Machine-learning estimates, not calculations

- I4mm Pb2ZrTiO6(110) [perovskite (100)] on P-3m1 SrZn2As2(10-11): ML-predicted r²SCAN+rVV10 work of interfacial separation 1.14 J/m^2
- dicalcium stannide (001) (Pnma)/thorium oxytelluride (001) (P4/nmm): ML-predicted r²SCAN+rVV10 work of interfacial separation 0.64 J/m^2
- tin (110) (I4$_{1}$/amd)/titanium (0001) (P6$_{3}$/mmc): ML-predicted r²SCAN+rVV10 work of interfacial separation 2.91 J/m^2
- titanium (0001) on dinickel silicide (100): ML-predicted r²SCAN+rVV10 (remark: this method has passed no lab check, and failed one on pairs that react) work of separation (WoS) 4.54 J/m^2
- ScPt (111) (Pm$\bar{3}$m)/diplatinum silicide (101) (I4/mmm): ML-predicted r²SCAN+rVV10 work of interfacial separation 2.92 J/m^2
- calcium (001) on yttrium disilicate (111): ML-predicted r²SCAN+rVV10 (remark: this method failed a lab check: a work of adhesion's change between two substrates) work of separation (WoS) 1.2 J/m^2
- Fd-3m YRh2(110) on P42/mnm MoO2(100): ML-predicted r²SCAN+rVV10 work of interfacial separation 2.81 J/m^2
- LaNi$_{2}$ (100) (Fd$\bar{3}$m)/lanthanum stannate (100) (Fd$\bar{3}$m): ML-predicted r²SCAN+rVV10 (remark: this method failed a lab check: work of separation) work of interfacial separation 4.28 J/m^2